Approximate values from a learned model for possibly hypothetical materials:

compound, symmetry, method, result
B26Cl2H32MnN4O2, No. 2, ML-r2SCAN+rVV10, hole mass 34 m_e
InSn2Br5, I4/mcm, ML-r2SCAN+rVV10, hole mass 1.36 m_e
SbAsTe2S, R3m, "ML-r2SCAN, averaged at 300 K, over all directions", mean hole mass 0.280 mₑ
Li2Mg5Be2In2Te11, I-42m, ML-r2SCAN+rVV10, hole mass 0.91 m_e
AlB3Ba3O9, No. 148, ML-r²SCAN, hole mass 9.4 m_e
AgAlF6Mg, No. 163, ML-r²SCAN, hole mass 7.6 m_e
BrHHfTe, No. 8, ML-r2SCAN+rVV10, hole mass 0.73 m_e
ordered LaIn0.125Ga0.875O3, No. 221, ML-r²SCAN, hole mass 1.57 m_e
Cs2H6KY, No. 166, ML-r²SCAN, hole mass 1.36 m_e
B4Lu3O12Tl, No. 155, ML-r²SCAN, hole mass 4.4 m_e
Cl2I8Nb2Se3Te, No. 1, ML-r2SCAN+rVV10, hole mass 2.62 m_e
CuF6Mg2, No. 136, ML-r²SCAN, hole mass 22.0 m_e
BeHgO2, No. 122, ML-r²SCAN, hole mass 1.85 m_e
Cr2F8MgSr, No. 2, ML-r²SCAN, hole mass 27.5 m_e
Ba5Bi2Se8, No. 64, ML-r2SCAN+rVV10, hole mass 1.03 m_e
Cl9CuMnPuRb2, No. 163, ML-r2SCAN+U+rVV10, hole mass 16.0 m_e